Compound, Theory, Remark, Formation energy [eV/atom]
"amorphous germanium-silicon-antimony-tellurium-selenium (8 at.% Ge, 10 at.% Si, 19 at.% Sb, 46 at.% Te and 17 at.% Se)", ML-r2SCAN+D3, a learned potential made the glass, -0.06
"amorphous gallium-germanium-boron-tellurium-selenium (14 at.% Ga, 17 at.% Ge, 23 at.% B, 8 at.% Te and 38 at.% Se)", ML-r2SCAN+D3, a learned potential made the glass, -0.37
amorphous Mg63Si29Ta8 oxynitride with 35% N, ML-r²SCAN, a learned potential made the glass, -2.23
amorphous Si54Sc46 oxynitride with 28% N, ML-r²SCAN, a learned potential made the glass, -2.68
a-Mg27.6Si16.2O48.3N7.9, ML-r²SCAN, a learned potential made the glass, -2.63
"amorphous gallium-germanium-antimony-selenium (13 at.% Ga, 9 at.% Ge, 7 at.% Sb and 71 at.% Se)", ML-r2SCAN+D3, a learned potential made the glass, -0.24
a-La21.3Al7.2Si6.5Ti3O61.9, ML-r²SCAN, a learned potential made the glass, -3.45
amorphous Si46Y41Al8Sc5 oxide, ML-r²SCAN, a learned potential made the glass, -3.35
amorphous Si78La12Mo10 oxide, ML-r²SCAN, a learned potential made the glass, -2.95
amorphous Si52Mg27Sc21 oxide, ML-r²SCAN, a learned potential made the glass, -3.08
a-Si31.9Zr4.3O46.6N17.2, ML-r²SCAN, a learned potential made the glass, -2.38
"amorphous germanium-arsenic-selenium-sulfur (14 at.% Ge, 25 at.% As, 14 at.% Se and 47 at.% S)", ML-r2SCAN+D3, a learned potential made the glass, -0.13
"amorphous gallium-germanium-silicon-selenium-sulfur (5 at.% Ga, 20 at.% Ge, 7 at.% Si, 50 at.% Se and 18 at.% S)", ML-r2SCAN+D3, a learned potential made the glass, -0.29
a-Ga19.2Al16.4Y4.4O60, ML-r²SCAN, a learned potential made the glass, -2.76
a-Si24.7Al12.2O54.3N8.8, ML-r²SCAN, a learned potential made the glass, -2.65
"amorphous germanium-tellurium-selenium (24 at.% Ge, 12 at.% Te and 64 at.% Se)", ML-r2SCAN+D3, a learned potential made the glass, -0.11